Rough figures, taken from calculations and perturbed at random

compound; symmetry; system; functional; remark; result
β-Ga2O3; C2/m; Cl_O substitution next to Zn at a Ga site; approximate HSE06; -; neutral complex dissociation energy 4.66 eV
anatase TiO2; I41/amd; N_O substitution paired with Y at a Ti site; approximate HSE06; -; transition level below conduction band (+1/-2) 1.04 eV
germanium; -; complex of a vacant Ge site and the Li_i defect at nearest-neighbour separation; approximate HSE06; the atom fills the vacancy; depth of the 0/-1 level below the CBM 0.78 eV
α-quartz GeO2; P3121; yttrium atom occupying a germanium site paired with a V_O vacancy; approximate HSE06; "the host may rearrange around Y_Ge–v_O(-1); Y_Ge can rearrange into a lower defect"; binding energy (positive if they attract) (Y_Ge(-1) + v_O(0) → Y_Ge–v_O(-1)) 0.55 eV